Estimates from a network trained on simulations for real and hypothetical materials (not first-principles results):

CaLa3Ga4 (P4/mmm)
functional: ML-DFT-r2SCAN
plasma energy: 3.72 eV

largely disordered AlZr on amorphous ZrO2
functional: ML-DFT-r2SCAN
remark: a learned potential made the glass
work of separation W_sep without relaxation: 3.45 J m-2

LaYB3Pt3 (I41md)
functional: ML-DFT-r2SCAN
compression modulus: 162 GPa

KInF4 (Pnma), vacant F site (Va_F), defect formation energy minimized over growth conditions
functional: ML-r2SCAN with HSE06 band edges
remark: further charges may be stable
defect formation enthalpy with the Fermi energy at midgap: -0.57 eV

PrBiHf2O7 (Cm)
functional: ML-DFT-r2SCAN
shear elastic modulus: 67 GPa

ZnCdSe (Zn content 18.75%)/HgCdSe (Hg content 56.25%) heterostructure, pseudomorphic on InP(001)
functional: ML-HSE06 with spin–orbit coupling
remark: this method failed a lab check
barrier height for holes going from the first layer to the second layer: -0.37 eV

AlHfVO6(102) surface (Pnc2)
functional: ML-RPBE
Ead of H using RPBE: -1.20 eV

Mn2B4Si5O18 (Cccm)
functional: ML-r2SCAN+U and HSE06
high-frequency dielectric constant: 2.59

β-(Al0.375Ga0.625)2O3/β-(In0.125Ga0.875)2O3 heterostructure, pseudomorphic on β-Al0.5Ga1.5O3(−201)
functional: an ML model of a dielectric-dependent hybrid with spin–orbit coupling
remark: this method failed a lab check
barrier height for holes going from the first layer to the second layer: -0.29 eV

Cu2ZnSiS2Se2 (Fmm2)
functional: ML-r2SCAN+rVV10
electron effective mass: 0.215 m0

YTlAl2O3N2 (P3)
functional: ML-DFT-r2SCAN
heat of formation: -2.10 eV per atom

a-Ge–Sb–S (18 at.% Ge, 23 at.% Sb and 59 at.% S)
functional: ML-DFT-HSE06
remark: a learned potential made the glass
estimated E_gap (excl. tail states): 2.48 eV

Hg3V2Sr6 (P-1), (1-10) surface
functional: ML-r2SCAN+rVV10
surface formation energy: 0.59 J m-2

Ti2In(010) surface (Pnma)
functional: ML-DFT-PBEsol
work function φ: 4.32 eV

a-AlLaBON (35.7 at.% Al, 5.8 at.% La, 3.1 at.% B, 32.1 at.% O and 23.2 at.% N)
functional: ML-r2SCAN+rVV10
remark: a learned potential made the glass
modulus of elasticity: 152 GPa

K4Dy3BiSe8 (R3m), T = 300 K
functional: ML-DFT-r2SCAN
isotopically pure lattice thermal conductivity: 1.72 W/mK